Surrogate-model predictions

{"formula": "α-SnO", "case": "hafnium atom occupying a tin site next to silicon substituting for oxygen", "xc": "estimated HSE06", "stabilization energy of the pair in Hf_Sn(0) + Si_O(+4) + h⁺ → Hf_Sn–Si_O(+5) [eV]": 0.52}